These calculated values have been blurred a little, so none is exact

{"formula": "3C-SiC", "sg": "F-43m", "case": "nearest-neighbor pair of a H atom at an interstitial site and a H interstitial", "xc": "approximate HSE06", "E_B (neutral) [eV]": 2.2}
{"formula": "w-AlN", "case": "Ca-on-Al substitution next to the Mg-on-Al substitution", "xc": "approximate HSE06", "neutral binding energy [eV]": 0.52}
{"formula": "zinc-blende InP", "sg": "F-43m", "case": "complex of O on the P sublattice and P at a site normally held by In at nearest-neighbour separation", "xc": "approximate HSE06", "reaction energy gain for O_P(+1) + P_In(+2) → O_P–P_In(+3) [eV]": 0.25}
{"formula": "α-quartz SiO2", "sg": "P3221", "case": "Ga substituting for Si and substitutional Al on the Si site on neighbouring sites", "xc": "approximate HSE06", "binding energy of the -1 complex [eV]": 0.92}
{"formula": "β-Si3N4", "sg": "P63/m", "case": "nearest-neighbour pair of the V_N defect and Hf occupying one Si site", "xc": "approximate HSE06", "neutral binding energy [eV]": 2.24}
{"formula": "crystalline InGaZnO4, with Ga and Zn ordered in rows", "case": "nearest-neighbour pair of a single Sn atom replacing In and Al on the Ga sublattice", "xc": "approximate HSE06", "fixed-charge binding energy for Al_Ga(0) + Sn_In(+1) → Al_Ga–Sn_In(+1) [eV]": 0.26}
{"formula": "Hf0.5Zr0.5O2 in hafnia's polar orthorhombic form, with Hf and Zr in alternate (001) planes", "case": "one Mg atom in place of a host Hf atom next to an extra H atom between lattice sites", "xc": "approximate HSE06", "pair binding energy (Mg_Hf(-2) + H_i(+1) → Mg_Hf–H_i(-1)) [eV]": 0.95}
{"formula": "zinc-blende GaAs", "sg": "F-43m", "case": "Zn on the Ga sublattice in the first coordination shell of the Ga monovacancy", "xc": "approximate HSE06", "remark": "Zn_Ga–v_Ga can rearrange into a lower defect; v_Ga can rearrange into a lower defect", "binding energy (positive if they attract) (Zn_Ga(-1) + v_Ga(-2) → Zn_Ga–v_Ga(-3)) [eV]": -0.6}
{"formula": "bulk 2H-WSe2", "case": "Ta on W's site next to a vacancy of W", "xc": "approximate HSE06", "binding energy evaluated at mid-gap [eV]": 0.12}
{"formula": "orthorhombic Si2N2O", "case": "single P atom replacing Si and B on the Si sublattice side by side", "xc": "approximate HSE06", "pair binding energy at total charge -2 [eV]": 0.07}
{"formula": "Ge-I", "case": "complex of a C_Ge substitution and Sn substituting for Ge", "xc": "approximate HSE06", "binding energy (positive if they attract) (between neutral defects) [eV]": -0.1}
{"formula": "wurtzite GaN", "case": "nearest-neighbour configuration of Ca on the Ga sublattice and one In atom in place of a host Ga atom", "xc": "approximate HSE06", "stabilization energy of the pair in Ca_Ga(0) + In_Ga(0) → Ca_Ga–In_Ga(0) [eV]": 0}
{"formula": "polar orthorhombic HfO2", "case": "Al_Hf-Sc_Hf complex", "xc": "approximate HSE06", "equilibrium binding energy at the conduction band's bottom [eV]": -0.27}
{"formula": "bixbyite Y2O3", "case": "nearest-neighbor pair of a Hf atom occupying an Y site and a Ca atom occupying an Y site", "xc": "approximate HSE06", "binding energy (positive if they attract) (Ca_Y(-1) + Hf_Y(0) → Ca_Y–Hf_Y(-1)) [eV]": 0.39}
{"formula": "monoclinic ZrO2", "case": "titanium replacing a zirconium atom next to the oxygen vacancy", "xc": "approximate HSE06", "charge-conserving binding energy for Ti_Zr(0) + v_O(+2) → Ti_Zr–v_O(+2) [eV]": 0.59}
{"formula": "hexagonal BN", "case": "H interstitial with C substituting for B as its nearest neighbour", "xc": "approximate HSE06", "pair binding energy at total charge +2 [eV]": -0.85}
{"formula": "β-Ga2O3", "sg": "C2/m", "case": "interstitial H atom in the first coordination shell of Be substituting for Ga", "xc": "approximate HSE06", "binding energy (positive if they attract) (between neutral defects) [eV]": 4}
{"formula": "2H-MoS2", "case": "Se in place of one S atom beside C on the S site", "xc": "approximate HSE06", "binding energy for all-neutral constituents [eV]": 0.49}
{"formula": "rock-salt MgO", "case": "Ti substituting for Mg next to Sc occupying one Mg site", "xc": "approximate HSE06", "energy gain upon Sc_Mg(+1) + Ti_Mg(0) → Sc_Mg–Ti_Mg(+1) [eV]": 0.03}
{"formula": "quartz-type GeO2", "case": "Y substituting for Ge paired with Y substituting for Ge", "xc": "approximate HSE06", "remark": "Y_Ge–Y_Ge(-2) has rearranged away from the named sites; Y_Ge can rearrange into a lower defect", "binding energy (positive if they attract) (Y_Ge(-1) + Y_Ge(-1) → Y_Ge–Y_Ge(-2)) [eV]": -0.02}
{"formula": "rutile SnO2", "case": "N on the O sublattice and one F atom in place of a host O atom side by side", "xc": "approximate HSE06", "stabilization energy of the pair in F_O(+1) + N_O(-1) → F_O–N_O(0) [eV]": 0.98}
{"formula": "In0.5Ga0.5As, with In and Ga in alternate (001) planes (the real alloy is mostly random)", "case": "nearest-neighbor pair of a H interstitial and substitutional Sn on the In sublattice", "xc": "approximate HSE06", "binding energy of the 0 complex [eV]": -0.12}
{"formula": "tetragonal SrTiO3", "case": "Mg on Ti's site next to Na on Sr's site", "xc": "approximate HSE06", "remark": "sensitive to the host's soft mode; the perfect host can distort, which the reference lacks", "charge-conserving binding energy for Mg_Ti(-2) + Na_Sr(-1) → Mg_Ti–Na_Sr(-3) [eV]": -0.28}
{"formula": "silicon", "case": "1NN complex of one As atom in place of a host Si atom with one As atom in place of a host Si atom", "xc": "approximate HSE06", "binding energy (positive if they attract) (As_Si(+1) + As_Si(+1) → As_Si–As_Si(+2)) [eV]": -0.89}